Crystal & Space group & Method & α at 589 nm (direct transitions only) [per μm] \\
\hline
CdBaK2F6 & Fm-3m & ML-r2SCAN shifted to the HSE06 gap & 0.0 \\
Rb3RhF6 & Fm-3m & ML-r2SCAN shifted to the HSE06 gap & 0.0 \\
dicesium oxide & R-3m & ML-r2SCAN+rVV10 shifted to the HSE06 gap & 0.0 \\
Sc2BaCeN4 & Cmcm & ML-r2SCAN shifted to the HSE06 gap & 11.1 \\
Li3C2Cl7 & I4/mmm & ML-r2SCAN+rVV10 shifted to the HSE06 gap & 0.0 \\
C24H28LiN8O4Y & I-4 & ML-r2SCAN+rVV10 shifted to the HSE06 gap & 0.0 \\
Ba3BiF9 & Pnma & ML-r2SCAN+U shifted to the HSE06 gap & 0.0 \\
ordered Na1.5Li0.5O & Ibam & ML-r2SCAN shifted to the HSE06 gap & 0.0 \\
Mg6CaHf(BO3)6 & R-3 & ML-r2SCAN shifted to the HSE06 gap & 0.0 \\
CaCe6H24Ir4Pt & Cm & ML-r2SCAN shifted to the HSE06 gap & 4.6 \\
Mg3Y2Rb4Si2S12 & P2/c & ML-r2SCAN+rVV10 shifted to the HSE06 gap & 0.0 \\
BaMg2As2O8 & P-1 & ML-r2SCAN shifted to the HSE06 gap & 0.0 \\